Ca4LaCu4O8Cl2 (No. 139) was studied in ML-r²SCAN+rVV10, where its incompressibility equals 105 GPa.